Estimates for ideal, clean interfaces

P21/c ZnAs2(100) on Cmc21 Rb2Se3(010) | surrogate r2SCAN+rVV10 | work of separation: 0.4 J/m²
bcc Mo(110) deposited on tetragonal W₅Si₃(100) | surrogate r2SCAN+rVV10 | work of separation: 3.5 J/m²
Pb(001) bonded to LaPO₄(010) | surrogate r2SCAN+rVV10 (remark: this method failed a lab check: a work of adhesion's change between two substrates) | work of separation: 0.3 J/m²
Pm-3m PrB6(111) on P3121 AlPO4(0001) | surrogate r2SCAN+rVV10 (remark: this method failed a lab check: work of separation) | work of separation: 1.2 J/m²
tetragonal NiF₂(110) deposited on cubic CeO₂(111) | surrogate r2SCAN+rVV10 | work of separation: 0.8 J/m²
cubic TiIr₃(111) deposited on rhombohedral NdAlO₃(0001) | surrogate r2SCAN+rVV10 (remark: this method failed a lab check: work of separation) | work of separation: 1.7 J/m²
L12 NbRh₃(110) deposited on pyrite-type RuTe₂(110) | surrogate r2SCAN+rVV10 (remark: this method failed a lab check: work of separation) | work of separation: 3.2 J/m²
bcc Mo(110) deposited on C49 ZrSi₂(021) | surrogate r2SCAN+rVV10 | work of separation: 3.8 J/m²
A15 Nb₃Au(100) deposited on cubic PbTe(100) | surrogate r2SCAN+rVV10 (remark: this method failed a lab check: work of separation) | work of separation: 1.9 J/m²
orthorhombic V₃B₄(001) deposited on orthorhombic SiSe₂(010) | surrogate r2SCAN+rVV10 (remark: this method failed a lab check: work of separation) | work of separation: 2.5 J/m²
cubic Ge(111) deposited on trigonal MgI₂(0001) | surrogate r2SCAN+rVV10 | work of separation: 0.4 J/m²
rhombohedral Zr₃O(10-11) deposited on tetragonal Sr₂ZnN₂(001) | surrogate r2SCAN+rVV10 (remark: this method failed a lab check: work of separation) | work of separation: 1.8 J/m²
orthorhombic Ge₂ON₂(110) deposited on orthorhombic PtO₂(010) | surrogate r2SCAN+rVV10 | work of separation: 1.7 J/m²
cubic Ca₃BiN(110) deposited on tetragonal SnO₂(110) | surrogate r2SCAN+rVV10 | work of separation: 1.8 J/m²
hexagonal NbSi₂(0001) deposited on β-Ta₂N(10-10) | surrogate r2SCAN+rVV10 | work of separation: 4 J/m²
rhombohedral RbLuO₂(10-14) deposited on rhombohedral RbTbSe₂(10-14) | surrogate r2SCAN+rVV10 | work of separation: 0.6 J/m²